Surrogate-model predictions for possibly hypothetical materials:

monolayer HfSe2 on Y(10-10) by ML-r2SCAN+rVV10 with HSE06 band edges (remark: this method failed a lab check) -> electron barrier 0.24 eV